Machine-learning estimates for possibly hypothetical materials (not simulated directly):

compound, theory, electron barrier height [eV]
CuAu(101)/zirconium silicate (101) (zircon type), ML-r²SCAN+rVV10 with HSE06 band edges, 3.4
rhodium(001)/lanthanum gallate (100) (orthorhombic perovskite type), ML-r²SCAN+rVV10 with HSE06 band edges, 2.4
cobalt(0001)/gallium oxide (0001) (corundum structure), ML-r²SCAN+rVV10 with HSE06 band edges, 1.9
Sn(100) on Bi2O3(−101) (bismite structure), ML-r²SCAN+rVV10 with HSE06 band edges, 1.3
gold(111)/Mg-terminated potassium magnesium fluoride (001) (cubic perovskite type), ML-r²SCAN+rVV10 with HSE06 band edges, 5.5
Ni(111) on BaO-ended BaZrO3(001) (cubic perovskite structure), ML-r²SCAN+rVV10 with HSE06 band edges, 1.8
CuPd(110)/tungsten trioxide (001) (monoclinic tungsten trioxide type), ML-r²SCAN+rVV10 with HSE06 band edges, 0.3
Rh(111) on LiF(001) (rock salt structure), ML-r²SCAN+rVV10 with HSE06 band edges, 6.5
platinum(001)/yttrium fluoride (001) (β-YF3 type), ML-r²SCAN+rVV10 with HSE06 band edges, 5.4
Ni(001) on ScPO4(100) (zircon structure), ML-r²SCAN+rVV10 with HSE06 band edges, 2.2
nickel monoaluminide (110)/lithium tantalate (11−20) (lithium niobate type), ML-r²SCAN+rVV10 with HSE06 band edges, 1.1
rhodium(001)/TiO2-terminated barium titanate (001) (cubic perovskite type), ML-r²SCAN+rVV10 with HSE06 band edges, 0.4
TiN(001) on GaN(10−10) (wurtzite structure), ML-r²SCAN+rVV10 with HSE06 band edges, 0.8
rhodium(001)/aluminum nitride (11−20) (wurtzite type), ML-r²SCAN+rVV10 with HSE06 band edges, 3.3
vanadium(110)/scandium nitride (001) (rock salt type), ML-r²SCAN+rVV10 with HSE06 band edges, -0.5
titanium nitride (001)/sodium oxide (110) (antifluorite type), ML-r²SCAN+rVV10 with HSE06 band edges, 0.0